Surrogate-model predictions for materials that may not exist (not simulated directly)

Formula & Space group & Case & Theory & Remark & Result \\
\hline
Ge1 O20 Ti9 & C2/m & - & ML-DFT (r2SCAN) & - & bulk elastic modulus 220 GPa \\
(La,Pb)O$_x$-inserted amorphous SiO$_2$/HfO$_2$ (inserted cations: 75% La, 25% Pb) & - & - & ML-DFT (r2SCAN) & a learned potential made the glass; this method failed a lab check; the HfO2 is largely crystalline & Vth change -0.739 V \\
BaPt2Bi2 & C2/m & (11-1) surface & ML-DFT (r2SCAN) & - & surface energy per unit area 0.56 J/m2 \\
GaAs0.5Sb0.5/In0.1875Al0.8125As on Al0.3125Ga0.6875As0.75Sb0.25(001) & - & - & ML-HSE06 with spin–orbit coupling & this method failed a lab check & conduction band discontinuity ΔE$_c$ (positive if higher in In$_{0.1875}$Al$_{0.8125}$As) 0.15 eV \\
amorphous Ge–As–Te–Se (11 at.% Ge, 34 at.% As, 13 at.% Te and 42 at.% Se) & - & - & ML-r²SCAN+D3 & a learned potential made the glass & predicted E$_{gap}$ (excl. tail states) 1.49 eV \\
CdTe(110) covered by SrBi$_2$O$_4$(100) & - & - & ML-r²SCAN+rVV10 & this method failed a lab check & W$_{sep}$ 0.22 J/m2 \\
Sr4NbC5 & C2/m & - & ML-DFT (r2SCAN) & - & bulk elastic modulus 49.2 GPa \\
Ca1 Gd2 O6 Zr1 & P2$_1$/c & - & ML-DFT (r2SCAN) & without LO-TO splitting & highest optical phonon frequency at Γ 673 cm⁻¹ \\
amorphous Si51Al24La22Zr3 oxynitride with 45% N & - & - & ML-r²SCAN+rVV10 & a learned potential made the glass & density 3.99 g cm⁻³ \\
As2 Rh1 Y2 & P6$_3$/mmc & (10$\bar{1}$2)-oriented surface & ML-DFT (r2SCAN) & - & surface energy per unit area 1.12 J/m2 \\
Ag1 F3 H3 Li1 Ti1 & P4 & - & ML-DFT (r2SCAN) & - & effective mass of a hole (m*$_h$) 1.84 m_e \\
ML PtS$_2$ supported on TaC(100) & - & - & ML-r²SCAN+rVV10 with HSE06 band edges & this method failed a lab check & barrier height Φ$_{Bn}$ 0.75 eV \\
Li1 P2 & P2$_1$/c & - & ML-DFT (r2SCAN) & - & high-frequency dielectric constant ε$_∞$ (r2SCAN) 7.24 \\
KCuPu2S4 & Cmcm & - & ML-HSE06 with spin-orbit coupling where it matters, averaged at 300 K, over all directions & - & average hole effective mass (HSE06) 1.39 m_e \\
P63/mmc MoTe2(0001) on F-43m AlP(110) & - & - & ML-r²SCAN+rVV10 & this method failed a lab check & W$_{sep}$ 0.27 J/m2 \\
amorphous Hf-Al-O-N (cation ratio Hf:Al = 82:18, N/(N+O) = 0.27) & - & - & ML-r²SCAN+rVV10 & a learned potential made the glass & density 8.97 g cm⁻³ \\